Calculated results with some random noise added

With approximate HSE06, we obtain for a nearest-neighbor pair of a gallium atom occupying an aluminum site and boron in place of one aluminum atom in wurtzite AlN a fixed-charge binding energy (q = +1) of -0.05 eV.